Surrogate-model predictions

Calculations on a nearest-neighbor pair of Sr substituting for Ge and Al substituting for Ge in diamond-cubic Ge (Fd-3m) with ML-estimated HSE06 yield a binding energy (attraction positive) for Al_Ge(-1) + Sr_Ge(+1) → Al_Ge–Sr_Ge(0) of 0.82 eV.

With ML-HSE06, we obtain for the N interstitial directly beside the Cd_Hf substitutional defect in baddeleyite-type HfO2 a binding energy at E_F = the conduction band's bottom of -0.95 eV.

With estimated HSE06, we obtain for Al at a site normally held by Ge and the Co interstitial on neighbouring sites in SiGe, ordered as zinc blende (the real alloy is random) a binding energy with pair and constituents neutral of 1.6 eV.

Calculations on a complex of the C-on-O substitution and one Li atom in place of a host Zr atom at nearest-neighbour separation in Hf0.5Zr0.5O2 in hafnia's polar orthorhombic form, with Hf and Zr in alternate (001) planes with surrogate HSE06 yield a binding energy (attraction positive) for C_O(+6) + Li_Zr(-3) → C_O–Li_Zr(+3) of 4.81 eV.

With surrogate HSE06, we obtain for the Li_Ga-N_i pair in β-Ga2O3 (C2/m) a binding energy associated with Li_Ga(0) + N_i(+2) → Li_Ga–N_i(+2) of 2.07 eV.

Calculations on a single Cr interstitial and a single F interstitial side by side in zinc-blende GaAs with estimated HSE06 yield a binding energy associated with Cr_i(0) + F_i(-1) → Cr_i–F_i(-1) of 0.35 eV.

With ML-estimated HSE06, we obtain for the Ga_Si-S_Si complex in 4H-SiC an energy gain upon Ga_Si(-1) + S_Si(0) → Ga_Si–S_Si(-1) of 0.21 eV.

Calculations on Ti on Zr's site next to W on Zr's site in monoclinic ZrO2 (P21/c) with ML-HSE06 yield a binding energy of the -2 complex of -0.07 eV.